{"formula": "Ti-Mg-Ag compound TiMgAg", "sg": "R32, rhombohedral", "xc": "ML-r²SCAN", "permittivity at 633 nm (ε1)": -6.5}
{"formula": "Ta-Ir-Pd-Au compound Ta4Ir5Pd6Au5", "sg": "P4/mbm, tetragonal", "xc": "ML-r²SCAN", "permittivity at 633 nm (ε1)": 2.8}
{"formula": "La-Ru-Ti compound La4RuTi2", "sg": "C2/m, monoclinic", "xc": "ML-r²SCAN", "permittivity at 633 nm (ε1)": -4.6}
{"formula": "ScCe3N", "sg": "Pm-3m", "xc": "ML-r²SCAN", "permittivity at 633 nm (ε1)": -6.1}
{"formula": "Y-In-Al compound YInAl2", "sg": "P4/mmm, tetragonal", "xc": "ML-r²SCAN", "permittivity at 633 nm (ε1)": -0.4}
{"formula": "In-Ni-Pt-Rh compound In4Ni3Pt6Rh", "sg": "R-3m, rhombohedral", "xc": "ML-r²SCAN", "permittivity at 633 nm (ε1)": -6.6}
{"formula": "Mn-Ru-Pt-Al compound MnRuPtAl", "sg": "F-43m, cubic", "xc": "ML-r²SCAN", "permittivity at 633 nm (ε1)": 7.1}
{"formula": "hafnium nitride Hf3N", "sg": "R-3m, rhombohedral", "xc": "ML-r²SCAN", "permittivity at 633 nm (ε1)": 4.0}
{"formula": "Ba-Pd-Ag-Bi compound Ba2Pd4AgBi3", "sg": "P-4m2, tetragonal", "xc": "ML-r²SCAN+rVV10", "permittivity at 633 nm (ε1)": -1.4}
{"formula": "ordered Ba0.5Sr0.5Au2", "sg": "Immm, orthorhombic", "xc": "ML-r²SCAN", "permittivity at 633 nm (ε1)": -0.1}
{"formula": "La2Pt4InAl", "sg": "P-3m1", "xc": "ML-r²SCAN", "permittivity at 633 nm (ε1)": -3.4}
{"formula": "ytterbium nickel nitride YbNiN4", "sg": "Cmmm, orthorhombic", "xc": "ML-r²SCAN", "permittivity at 633 nm (ε1)": 0.5}
{"formula": "La3RhIn3Si2", "sg": "P-62m", "xc": "ML-r²SCAN", "permittivity at 633 nm (ε1)": 9.1}
{"formula": "zirconium platinum antimonide ZrPtSb2", "sg": "Cmcm, orthorhombic", "xc": "ML-r²SCAN", "permittivity at 633 nm (ε1)": 4.0}
{"formula": "SrScPtMn", "sg": "P-3m1", "xc": "ML-r²SCAN", "permittivity at 633 nm (ε1)": -2.2}
{"formula": "YZnRh", "sg": "P63mc", "xc": "ML-r²SCAN", "permittivity at 633 nm (ε1)": -1.1}
{"formula": "Mg-Sc-Al-Ru compound Mg3Sc9Al5Ru", "sg": "Cmcm, orthorhombic", "xc": "ML-r²SCAN", "permittivity at 633 nm (ε1)": -2.1}
{"formula": "indium barium carbide InBaC2", "sg": "R3m, rhombohedral", "xc": "ML-r²SCAN+rVV10", "permittivity at 633 nm (ε1)": -0.2}
{"formula": "Ta3In3Cu3Pd2Pt6", "sg": "P4/mmm, tetragonal", "xc": "ML-r²SCAN", "permittivity at 633 nm (ε1)": 2.7}
{"formula": "Ca2ZrSc5Co2Se4S6", "sg": "P3m1, trigonal", "xc": "ML-r²SCAN", "permittivity at 633 nm (ε1)": 6.5}
{"formula": "SrNiIn", "sg": "P-62m", "xc": "ML-r²SCAN", "permittivity at 633 nm (ε1)": -5.4}
{"formula": "Mn3Ir4Al8", "sg": "Pm-3m", "xc": "ML-r²SCAN", "permittivity at 633 nm (ε1)": 0.2}
{"formula": "Ba-Ag-In compound Ba3AgIn3", "sg": "Imm2, orthorhombic", "xc": "ML-r²SCAN", "permittivity at 633 nm (ε1)": -2.1}
{"formula": "Hf-Ti-In compound Hf2TiIn3", "sg": "Ama2, orthorhombic", "xc": "ML-r²SCAN", "permittivity at 633 nm (ε1)": 3.2}